Estimated by a model fitted to DFT

We ran surrogate r²SCAN+rVV10 on F-43m TaRuSb(110) on R-3m RbHoSe2(10-14) and found that its work of separation is 1.03 J/m². When the zirconium carbide (100) [Fm3̄m]/thulium oxyiodide (001) [P4/nmm] interface is calculated with surrogate r²SCAN+rVV10 (remark: this method failed a lab check: work of separation), the work of separation is 0.4 J/m². We ran surrogate r²SCAN+rVV10 on Fm-3m Li3Sb(100) on Pm-3m Na3OCl(100) and found that its work of separation is 1.3 J/m². We ran surrogate r²SCAN+rVV10 on the Ta₄AlC₃(0001) [P6₃/mmc]/thulium oxysulfide (0001) [P3̄m1] interface (remark: this method failed a lab check: work of separation) and found that its work of separation is 2.41 J/m². When V(110) on Hf-ended HfB2(0001) (aluminium diboride structure) is calculated with surrogate r²SCAN+rVV10 (remark: this method has passed no lab check, and failed one on pairs that react), the work of separation is 4.74 J/m². We ran surrogate r²SCAN+rVV10 on the yttrium disilicide (001) [I4₁/amd]/ScPdSb(100) [F4̄3m] interface (remark: this method failed a lab check: work of separation) and found that its work of separation is 1.96 J/m². When P-62m TaN(10-10) on Fm-3m K2O(111) is calculated with surrogate r²SCAN+rVV10 (remark: this method failed a lab check: work of separation), the work of separation is 1.73 J/m². When the calcium(100) [Fm3̄m]/CaIn₂P₂(101̄2) [P6₃/mmc] interface is calculated with surrogate r²SCAN+rVV10 (remark: this method failed a lab check: work of separation), the work of separation is 2.15 J/m². We ran surrogate r²SCAN+rVV10 on Pbcn W2C(101) on P4/mmm NbRu(101) and found that its work of separation is 4.97 J/m². We ran surrogate r²SCAN+rVV10 on the PdCoO₂(011̄5) [R3̄m]/cadmium selenide (112̄0) [P6₃mc] interface (remark: this method failed a lab check: work of separation) and found that its work of separation is 1.33 J/m². We ran surrogate r²SCAN+rVV10 on the pentatitanium trisilicide (101̄1) [P6₃/mcm]/LaRh₂(110) [Fd3̄m] interface and found that its work of separation is 4.13 J/m². When Pm-3m YZn(100) on Pm-3n W(111) is calculated with surrogate r²SCAN+rVV10, the work of separation is 4.18 J/m².